Values estimated by a neural network (not first-principles results):

Within ML-r2SCAN+rVV10, glassy Sb0.24Te0.42Se0.34 (remark: a learned potential made the glass) is found to have a ρ of 5.51 g/cm3.